# Output of a DFT surrogate for real and hypothetical materials

Calculations on the (013) surface of HoScHg in Pnma with ML-r2SCAN yield a WF of 3.5 eV. With ML-r2SCAN+rVV10, we obtain for the rock salt-type HfN(001)/Re(0001) interface (remark: this method failed a lab check) an ideal work of separation of 3.6 J/m². Calculations on Fd-3m MgCu2(111) with a Fm-3m PbS(111) overlayer with ML-r2SCAN+rVV10 (remark: this method failed a lab check) yield an ideal work of separation of 1.3 J/m². Calculations on the CuAl2-type Ta2Si(112)/Tl(0001) interface with ML-r2SCAN+rVV10 (remark: this method failed a lab check) yield an ideal work of separation of 1.8 J/m².